# Approximate values from a learned model for real and hypothetical materials

Formula, Symmetry, System, Method, Result
Ag with Sb in solid solution (400 K), -, -, ML-DFT (r2SCAN), intergranular segregation free energy -0.20 eV
PdCl4, No. 13, "(101) slab, from the bulk band edges", ML-r²SCAN+rVV10, ionization energy 7.63 eV